ML-DFT (r2SCAN) predicts that MgBe<sub>4</sub>Bi (space group #216) has a small-sphere absorption in water over the 700–1350 nm range of 3.40 μm²/μm³. ML-DFT (r2SCAN) gives Ca<sub>2</sub>RhPt (space group #11) a small-sphere absorption in water over the 700–1350 nm range of 5.96 μm²/μm³. ML-DFT (r2SCAN) predicts that Cu<sub>4</sub>GeC<sub>3</sub> (space group #194) has a small-sphere absorption in water over the 700–1350 nm range of 6.89 μm²/μm³. ML-DFT (r2SCAN) gives Rb<sub>4</sub>NaU<sub>3</sub>Te<sub>12</sub> (space group #229) a small-sphere absorption in water over the 700–1350 nm range of 9.5 μm²/μm³. ML-DFT (r2SCAN) predicts that Y<sub>12</sub>As<sub>4</sub>P<sub>3</sub>Se<sub>4</sub>S (space group #186) has a small-sphere absorption in water over the 700–1350 nm range of 19.6 μm²/μm³. ML-DFT (r2SCAN) gives Sr<sub>6</sub>In<sub>2</sub>Si<sub>3</sub>Ag<sub>8</sub>Au<sub>3</sub> (space group #187) a small-sphere absorption in water over the 700–1350 nm range of 6.53 μm²/μm³. ML-DFT (r2SCAN) gives CoAl<sub>2</sub>Si<sub>2</sub> (space group #12) a small-sphere absorption in water over the 700–1350 nm range of 4.08 μm²/μm³. ML-DFT (r2SCAN) gives Sc<sub>3</sub>ZnC (space group #221) a small-sphere absorption in water over the 700–1350 nm range of 6.19 μm²/μm³. ML-DFT (r2SCAN) predicts that Sc6Mn5Nb9Al6Ir4 (space group I-4) has a small-sphere absorption in water over the 700–1350 nm range of 3.92 μm²/μm³. ML-DFT (r2SCAN) gives Hf<sub>4</sub>Al<sub>4</sub>InPd (space group #13) a small-sphere absorption in water over the 700–1350 nm range of 4.94 μm²/μm³. ML-DFT (r2SCAN) predicts that Zn<sub>3</sub>In (space group #221) has a small-sphere absorption in water over the 700–1350 nm range of 0.618 μm²/μm³. ML-DFT (r2SCAN) gives Ca<sub>4</sub>Al<sub>3</sub>Sn (space group #25) a small-sphere absorption in water over the 700–1350 nm range of 6.40 μm²/μm³. ML-DFT (r2SCAN) gives Sr<sub>3</sub>Ge<sub>2</sub>Ga<sub>9</sub> (space group #71) a small-sphere absorption in water over the 700–1350 nm range of 4.30 μm²/μm³. ML-r2SCAN+rVV10 gives KCuZrTeS2 (space group Cmcm) a small-sphere absorption in water over the 700–1350 nm range of 1.70 μm²/μm³. ML-DFT (r2SCAN) gives LaCoAl<sub>4</sub>Ge<sub>2</sub> (space group #55) a small-sphere absorption in water over the 700–1350 nm range of 3.91 μm²/μm³. ML-DFT (r2SCAN) gives La2Zn3Sn3 (space group Amm2) a small-sphere absorption in water over the 700–1350 nm range of 3.97 μm²/μm³. ML-DFT (r2SCAN) gives Pd<sub>3</sub>In (space group #59) a small-sphere absorption in water over the 700–1350 nm range of 4.90 μm²/μm³. ML-DFT (r2SCAN) gives Ti<sub>2</sub>Zn<sub>3</sub>Co<sub>3</sub>Rh<sub>4</sub> (space group #1) a small-sphere absorption in water over the 700–1350 nm range of 3.62 μm²/μm³. ML-DFT (r2SCAN) predicts that Ba<sub>2</sub>Au<sub>4</sub>In<sub>2</sub>Al (space group #139) has a small-sphere absorption in water over the 700–1350 nm range of 4.98 μm²/μm³. ML-DFT (r2SCAN) predicts that Y<sub>4</sub>TiZnAl<sub>2</sub> (space group #166) has a small-sphere absorption in water over the 700–1350 nm range of 4.67 μm²/μm³. ML-DFT (r2SCAN) gives La<sub>7</sub>In (space group #225) a small-sphere absorption in water over the 700–1350 nm range of 2.91 μm²/μm³. ML-DFT (r2SCAN) gives Y<sub>3</sub>MgNi<sub>2</sub> (space group #123) a small-sphere absorption in water over the 700–1350 nm range of 8.14 μm²/μm³. ML-DFT (r2SCAN) predicts that SrNiAl<sub>4</sub> (space group #51) has a small-sphere absorption in water over the 700–1350 nm range of 3.65 μm²/μm³. ML-DFT (r2SCAN) predicts that Mg3Zn3C2O4 (space group P4mm) has a small-sphere absorption in water over the 700–1350 nm range of 11.5 μm²/μm³. ML-DFT (r2SCAN) predicts that Sc<sub>8</sub>Al<sub>10</sub>GaSi<sub>3</sub> (space group #186) has a small-sphere absorption in water over the 700–1350 nm range of 4.35 μm²/μm³. ML-DFT (r2SCAN) predicts that Nb<sub>18</sub>CdAg<sub>4</sub>Bi<sub>3</sub>As (space group #216) has a small-sphere absorption in water over the 700–1350 nm range of 3.96 μm²/μm³. ML-DFT (r2SCAN) gives Y<sub>3</sub>Nb<sub>6</sub>Ga<sub>5</sub>Ge<sub>5</sub> (space group #2) a small-sphere absorption in water over the 700–1350 nm range of 4.56 μm²/μm³. ML-DFT (r2SCAN) predicts that Y<sub>4</sub>FeRh (space group #15) has a small-sphere absorption in water over the 700–1350 nm range of 5.92 μm²/μm³. ML-DFT (r2SCAN) predicts that SrIrZn11 (space group C2/m) has a small-sphere absorption in water over the 700–1350 nm range of 3.57 μm²/μm³. ML-DFT (r2SCAN) predicts that ZnTi<sub>4</sub>Ir<sub>5</sub> (space group #123) has a small-sphere absorption in water over the 700–1350 nm range of 5.18 μm²/μm³. ML-DFT (r2SCAN) gives Zr4Rh (space group I4/m) a small-sphere absorption in water over the 700–1350 nm range of 4.19 μm²/μm³. ML-DFT (r2SCAN) predicts that CaNiAgGe (space group P4/nmm) has a small-sphere absorption in water over the 700–1350 nm range of 6.54 μm²/μm³.